* Zr$_{15}$In$_{2}$Ga$_{3}$Cl$_{19}$ (zirconium indium gallium chloride) (R$\bar{3}$m, No. 166): ML-HSE predicted band-gap energy 0.00 eV
* In$_{0.1875}$Al$_{0.3125}$Ga$_{0.5}$N/Al$_{0.5625}$Ga$_{0.4375}$N heterojunction, coherently strained to (0001)-oriented Mg$_{0.0625}$Zn$_{0.9375}$O: ML-HSE06 + SOC (remark: this method failed a lab check) VBO (In$_{0.1875}$Al$_{0.3125}$Ga$_{0.5}$N relative to Al$_{0.5625}$Ga$_{0.4375}$N) 0.18 eV
* H3 Nd2 Sb1 (P$\bar{3}$m1, No. 164): ML-HSE06 with spin-orbit coupling (remark: 4f levels left out) predicted band-gap energy 0.41 eV
* Bi2 Hg2 O5 S2 Sn1 (P$\bar{6}$2m, No. 189): ML-r2SCAN+rVV10 bulk modulus B 82 GPa